# Values estimated by a neural network for possibly hypothetical materials

MgB₇ (Imma), interstitial H by an ML model of the study of a defect (r²SCAN, against HSE06's band edges) (remark: further charges may be stable) -> mid-gap defect formation energy in the most favourable chemical-potential limit 1.02 eV
LiMg₃Te₄ (I4/mmm), (100)-oriented surface by ML-RPBE -> adsorption energy of atomic nitrogen at the GGA-RPBE level 1.60 eV
Y₄Ir₂Ga (R3̄m) by ML-DFT-r2SCAN -> modulus of rigidity 31.5 GPa
orthorhombic perovskite GdGaO₃(001)/cubic TaN(100) stack by ML-r²SCAN+rVV10 (remark: this method failed a lab check) -> ideal work of separation 2.55 J m⁻²